Surrogate-model predictions (not simulated directly)

SrScInO4 in Pmc2_1, (100) face by ML-GGA-PBEsol → surface energy 1.15 J/m²